ML estimates for known or invented materials (not first-principles results).

We ran ML-r2SCAN+rVV10 on the (111) surface of VZn3InMoO10 (Cm) (from the bulk band edges) and found that its ionization potential (IP) is 7.1 eV. When RuTc₃La₂SrO₁₃ (Pbca) is calculated with ML-r2SCANh (remark: without LO-TO splitting), the highest optical phonon frequency at Γ is 782 cm⁻¹. We ran ML-HSE06 on Sn₄CuO₁₂ (C2) and found that its estimated energy gap is 1.8 eV. We ran ML-r2SCAN with HSE06 band edges on PtAl₂/AlGaN₂ (0001) (remark: this method failed a lab check) and found that its Schottky barrier to the conduction band is 1.5 eV.